Estimates, from a fitted model

Columns: ML-estimated bulk modulus [GPa]; ML-estimated Debye characteristic temperature [K]
Cu2TePd2O6 71 276
Co6Ti5S15.92Se0.08 (Pnma) 65 372
Sm2Pb2O7 160 376
YFe1.3Cr0.7Si2 120 452
Au0.75Cu0.25H5C6Se 12 208
Tm2Zr2O7 170 513
Mg0.975Bi0.0306Al0.0714Si0.922O2.974 150 758
Cu3Sb2 90 266
Gd2Ru2S7 100 330
Ce0.06Gd0.94Pt3B0.35 190 238
CeMn0.6Ti0.4Ge 71 250
CrO (Fm-3m) 160 525
Os3N 380 369
NiO7P2Tb2 110 441
Al5S8 100 512
CuRu2O4 180 379